{"formula": "LiY4Cl9F4", "sg": "Cc", "xc": "ML-r²SCAN+rVV10", "estimated band gap [eV]": 5.26}
{"formula": "bilayer Nb2GeTe4", "xc": "ML-r²SCAN+rVV10", "remark": "this method failed a lab check", "work of separation [J/m²]": 0.328}
{"formula": "Mg2Se4W", "sg": "C2/c, #15", "case": "W antisite on the Mg site", "xc": "ML-HSE06", "remark": "further charges may be stable", "transition level above valence band (0/-1) [eV]": 1.09}
{"formula": "C10H6N2O4", "sg": "P-1, #2", "case": "Cl incorporated on the O sublattice", "xc": "ML-r²SCAN+rVV10 with HSE06 band edges", "remark": "further charges may be stable", "transition level above valence band (+1/0) [eV]": 0.66}
{"formula": "As16Ga18Ge30S36 glass", "xc": "ML-HSE06", "remark": "a learned potential made the glass", "estimated gap without tail states [eV]": 1.94}
{"formula": "BaH28C16N2O6", "sg": "Pm, #6", "xc": "ML-HSE06", "electronic permittivity": 2.40}
{"formula": "α-BaCu2S2(100)/1:2 ordered perovskite Ba3MgNb2O9(10-12) interface", "xc": "ML-r²SCAN+rVV10 with HSE06 band edges", "valence offset (film less substrate) [eV]": 3.03}
{"formula": "BiGaO3/KSbO3 interface (substrate: NaNbO3(001))", "xc": "an ML model of a dielectric-dependent hybrid + SOC", "remark": "this method failed a lab check", "hole barrier from the first layer into the second [eV]": 1.38}
{"formula": "Sc3Au2In", "sg": "P-3m1", "xc": "ML-PBEsol + SOC", "phonon-limited resistivity at 300 K [μΩ cm]": 58}
{"formula": "F6PbRb2Sr", "sg": "P2_1/c, #14", "case": "neutral vacant F site, F-rich", "xc": "ML-r²SCAN+U", "formation energy [eV]": 5.88}
{"formula": "Ti3Ru on amorphous SiO2", "xc": "ML-r2SCAN", "remark": "a learned potential made the glass", "unrelaxed work of separation [J/m²]": 3.02}
{"formula": "(111)-oriented BaHf2Pd4Sr surface", "sg": "P4/mmm, #123", "xc": "an ML model of the study of adsorption in HSE06 (starting from r²SCAN's structures)", "adsorption energy of H by HSE06 [eV]": -0.74}
{"formula": "Ga4NiSc5", "sg": "P4/mmm, #123", "xc": "ML-r2SCAN", "estimated band gap [eV]": 0.00}
{"formula": "La3YGa12Pd4", "sg": "F-43m", "xc": "ML-r2SCAN", "formation energy [eV per atom]": -0.70}
{"formula": "(001)-oriented Ag3FSSr surface", "sg": "P4/nmm, #129", "xc": "ML-r2SCAN", "surface energy [J/m²]": 0.50}
{"formula": "F7Na2RhZn", "sg": "Imma, #74", "xc": "ML-r2SCAN", "electron effective mass [electron masses]": 2.39}
{"formula": "Mg3Ru electrode on a-HfSiO4", "xc": "ML-r2SCAN", "remark": "a learned potential made the glass; this method failed a lab check", "effective work function [eV]": 3.68}
{"formula": "crystalline Sn3Nb electrode on a-HfO2", "xc": "ML-r2SCAN", "remark": "a learned potential made the glass", "unrelaxed work of separation [J/m²]": 0.75}
{"formula": "Ti0.56La0.44O1.78 glass", "xc": "ML-r²SCAN with HSE06's shift", "remark": "a learned potential made the glass; this method failed a lab check", "estimated Tauc gap [eV]": 4.45}
{"formula": "Ca4MgO5", "sg": "I4, #79", "case": "H interstitial defect", "xc": "an ML model of the study of a defect (r²SCAN, against HSE06's band edges, with one trapped carrier's self-interaction removed)", "remark": "further charges may be stable", "defect's formation energy in mid-gap, under the growth that favours it [eV]": 1.43}
{"formula": "C10H14N2O4", "sg": "P-1", "xc": "ML-r²SCAN+rVV10", "formation energy [eV per atom]": -0.35}
{"formula": "TiCdIn2", "sg": "P4/mmm", "case": "(101) surface", "xc": "ML-r2SCAN", "surface energy [J/m²]": 0.94}
{"formula": "TiNb2In", "sg": "P4/mmm", "xc": "ML-r2SCAN", "formation energy [eV per atom]": -0.10}
{"formula": "IrO2(110)/monolayer BiOCl junction", "xc": "ML-r²SCAN+rVV10 with HSE06 band edges", "remark": "this method failed a lab check", "electron barrier [eV]": 0.33}
{"formula": "As3In2K3", "sg": "C2/m, #12", "case": "temperature: 300", "xc": "ML-r²SCAN+rVV10", "mean lattice thermal conductivity with one isotope of each element at 300 K by the Boltzmann equation in r2SCAN [W/(m K)]": 0.76}
{"formula": "ordered NiTe1.5Se0.5", "sg": "C2/m, #12", "xc": "ML-r²SCAN+rVV10", "estimated band gap [eV]": 0.00}
{"formula": "Hf0.33La0.25Y0.23Ti0.19O1.76 glass", "xc": "ML-r²SCAN+rVV10", "remark": "a learned potential made the glass", "density [g/cm³]": 6.68}
{"formula": "film of fcc Pd(110) on cubic KCl(100)", "xc": "ML-r²SCAN+rVV10", "remark": "this method failed a lab check", "work of separation [J/m²]": 0.73}
{"formula": "a-SiO2/(Tm,Ce)O_x/a-HfO2 (Tm:Ce = 75:25 in the interlayer)", "xc": "ML-r2SCAN", "remark": "a learned potential made the glass; this method failed a lab check; the HfO2 is largely crystalline", "threshold shift [V]": -0.341}
{"formula": "tetragonal Nb5Te4(100)/cubic BaTe(100)", "xc": "ML-r²SCAN+rVV10 with HSE06 band edges", "remark": "this method failed a lab check", "electron barrier [eV]": 1.14}
{"formula": "Al0.0625Ga0.9375Sb/Si0.03125Ge0.96875 interface (substrate: GaAs(001))", "xc": "ML-HSE06 + SOC", "remark": "this method failed a lab check", "hole barrier from the first layer into the second [eV]": 0.51}
{"formula": "Cd(0001) on Si2N2O(010) (sinoite structure)", "xc": "ML-r²SCAN+rVV10 with HSE06 band edges", "electron barrier [eV]": 4.14}